ML-r²SCAN+rVV10 predicts that the (130) surface plane of Cu$_{6}$GeLi$_{6}$S$_{8}$ (Cmcm) (from the bulk band edges) has an ionization potential (IP) of 4.54 eV.
an ML model of a dielectric-dependent hybrid + spin-orbit coupling gives β-Ga2O3/β-AlGaO3 on β-Al0.5In0.5GaO3(001) (remark: this method failed a lab check) a conduction-band offset (β-AlGaO$_{3}$ minus β-Ga$_{2}$O$_{3}$) of 0.85 eV.
ML-HSE gives the (100) surface of MoO2(NO3)2 (P21/c) (from the bulk band edges) an ionization potential (IP) of 9.64 eV.
ML-HSE06 + spin-orbit coupling predicts that the Si/Ge$_{0.84375}$Si$_{0.15625}$ interface on Si(001) (remark: this method failed a lab check) has a valence-band offset (Si minus Si$_{0.15625}$Ge$_{0.84375}$) of -0.88 eV.
ML-r²SCAN gives amorphous Ni71Si13Zr11Sn5 (remark: a learned potential made the glass) a mass density (ρ) of 8.19 g cm⁻³.
ML-HSE predicts that Ba$_{3}$CaF$_{2}$O$_{8}$V$_{2}$ (R3) has an estimated band gap of 5.34 eV.
ML-r²SCAN+rVV10 gives amorphous SiC$_{2.375}$N$_{0.792}$ (2.820 g/cm3) (remark: a learned potential made the glass) a Young modulus of 283 GPa.
ML-r²SCAN predicts that Ba$_{3}$Nb$_{4}$O$_{18}$V$_{2}$ (P$\bar{1}$) has a hole mass of 8.5 m_e.
ML-r²SCAN gives a $\mathrm{Vac_{Al}}^{×}$ center in AlTh$_{3}$ (Pmmn) (Al-rich) an E$_{form}$ of 2.28 eV.
ML-HSE gives AlAs$_{4}$GaSiZn (I$\bar{4}$) a high-frequency dielectric constant ε$_{∞}$ of 9.8.
ML-r²SCAN gives Al and Sc on each other's sites in YSAG (Al$_{3}$O$_{12}$Sc$_{2}$Y$_{3}$) (charge: 0) a formation energy of a close antisite pair of 1.03 eV.
ML-r²SCAN+rVV10 predicts that O$_{10}$Se$_{8}$Th$_{9}$ (I4/mmm) has a formation energy per atom of -3.37 eV/atom.